Estimates for ideal, clean interfaces

Task: estimate the ML-predicted r²SCAN+rVV10 result for the Zr-terminated SrZrO3(101)/Ca(111) interface (remark: this method failed a lab check: a work of adhesion's change between two substrates).
Answer: work of separation 1.2 J/m²

Task: estimate the ML-predicted r²SCAN+rVV10 result for rhombohedral RbErS2(0001) with a rhombohedral Bi(0001) overlayer (remark: this method failed a lab check: work of separation).
Answer: work of separation 0.22 J/m²

Q: What does ML-predicted r²SCAN+rVV10 give for tetragonal Ba2HfS4(001) with a monoclinic TaON(100) overlayer?
A: The work of separation is 0.99 J/m².

Task: estimate the ML-predicted r²SCAN+rVV10 result for trigonal Sb2Te(0001) with a ZrSi2-type HfGe2(001) overlayer.
Answer: work of separation 0.73 J/m²